Surrogate-model predictions

{"compound": "Si-I", "system": "first-neighbour pair formed by substitutional Mg on the Si site and N on the Si sublattice", "method": "estimated HSE06", "binding energy (positive if they attract) (Mg_Si(0) + N_Si(+1) → Mg_Si–N_Si(+1)) [eV]": 2.08}
{"compound": "hexagonal GaN", "system": "As on N's site next to Ta on Ga's site", "method": "ML-predicted HSE06", "binding energy (attraction positive) for As_N(0) + Ta_Ga(0) → As_N–Ta_Ga(0) [eV]": 0.45}
{"compound": "monoclinic HfO2", "space_group": "P21/c", "system": "nearest-neighbor pair of a Na_i interstitial and Cu at a Hf site", "method": "estimated HSE06", "neutral binding energy [eV]": 5.76}
{"compound": "monoclinic ZrO2", "system": "extra Co atom between lattice sites immediately neighbouring the N_O substitutional defect", "method": "ML-estimated HSE06", "complex binding energy, N_O(+4) + Co_i(+3) → N_O–Co_i(+7) [eV]": -1.6}